Formula; Space group; Functional; Modulus of rigidity (G) [GPa]
Y6Ni2Pd4Au3; P-1; ML-DFT (r2SCAN); 29
CsK5Ba6F18; Cmcm; ML-r2SCAN+rVV10; 16